Estimates, from a fitted model

# ML-estimated melting temperature [K]; ML-estimated room-temperature thermal conductivity [W/(m K)]; ML-estimated shear modulus μ [GPa]; ML-estimated formation enthalpy [eV/atom]
LaSBr is 1506, 1.09, 22.1, -2.5
CsS2 is 718, 0.77, 5.6, -0.9
BaZn13 is 1001, 29.7, 45.2, -0.17
Rb3TbCl6 is 1073, 0.86, 7.7, -2.4
HfFe is 2116, 57, 95, -0.29
O5Pr2Zr is 2485, 2.56, 63, -3.8
Al0.3Ga0.7P is 1747, 29.7, 52, -0.60
Ag5Li5Se2NCl3 is 926, 0.59, 16.6, -0.8
CrAgAs6P2 [P2/c] is 912, 1.60, 33.1, -0.10
Re2Y is 2670, 13.7, 63, -0.19
Cd3NbLi6CsF18 is 884, 1.16, 22.4, -3.0
ordered In0.25Ga0.75 is 366, 54, 16.6, -0.04
MgBa6Si4O15 is 1903, 1.94, 43.3, -3.4
BiSc3La2O9 is 2093, 1.73, 75, -3.4
HfPPt is 1981, 6.6, 69, -1.2
GdLa2 is 1246, 7.9, 16.6, -0.05
NiLi2 [No. 139] is 746, 74, 16.4, -0.02
ScNa3Cl6 is 842, 1.52, 10.7, -2.2
CdLa4LiPO10 is 1925, 1.42, 46.7, -3.2
LaO is 2674, 42.8, 66, -3.1
Al2GeTe is 1269, 14.0, 29.7, -0.32
Au2Cr is 1527, 30.7, 42.3, -0.08
Cu2Sn is 957, 90, 39.6, -0.05
EuI3 is 841, 0.95, 8.4, -1.5
Ta5S8 is 1773, 4.36, 64, -1.2
K2Si(AsS3)2 is 775, 1.06, 10.0, -0.78
F16PdSi3 is 450, 2.31, 15.6, -2.9
Eu3Cd3Si3In4Se18 is 1222, 0.78, 18.2, -1.0
Pd2TlI5 is 612, 0.61, 7.7, -0.37
K0.17Cs0.83Cl is 883, 0.65, 8.8, -2.3
Sc7K3 is 977, 9.8, 9.7, 0.03
MnSn5 is 670, 10.5, 28.4, -0.05